formula	symmetry	theory	birefringence
Al2GeO4	Ama2	ML-HSE06	0.090
YZn2OF5	P-1	ML-HSE06	0.046
Sr2OF2	P4_2/nmc	ML-HSE06	0.019
CaB2C2	I4/mcm	ML-HSE06	0.878
Na2BaGeO4	Cm	ML-r2SCAN, of the electrons alone, at long wavelengths	0.026
RbBaYSi3O9	P2_1	ML-r2SCAN, of the electrons alone, at long wavelengths	0.018
CaVO3	P21/m	ML-HSE06	0.187
BiScFe2O6	P2_1/m	ML-HSE06, of the electrons alone, at long wavelengths	0.095
Cu4HfSe4	I-42m	ML-r2SCAN	0.014
Ge2Bi2Sb2O9	C2/c	ML-r2SCAN and r2SCAN+rVV10	0.124
molybdenum oxytetrafluoride (MoOF4)	I4	ML-HSE06	0.092
Bi2GaSbO7	Imma	ML-r2SCAN	0.058
Li3BiMnO6	Pm	ML-HSE06	0.361
Y5In3Ag8Te2Se14	Cm	ML-r2SCAN and r2SCAN+rVV10	0.112
Ba4Sr5Ac2Te12	P-1	ML-HSE06	0.011
Sr4P2Se	I-42d	ML-HSE06	0.031
RaSrTiO4	I4mm	ML-r2SCAN	0.065
BaCuV2O7	P-1	ML-HSE06	0.134
Li4Ta3SbO12	R3	ML-HSE06, of the electrons alone, at long wavelengths	0.009
thortveitite-type cadmium pyrovanadate	-	ML-HSE06	0.097
Ba2Sc3Tl9Se12	I4_1md	ML-HSE06	0.089
ordered GeSe0.5S0.5	Pmc2_1	ML-r2SCAN and r2SCAN+rVV10	0.208
CaVO2(PO4)	P2_1/c	ML-r2SCAN, of the electrons alone, at long wavelengths	0.143
CuSiO3	P21/c	ML-HSE06	0.109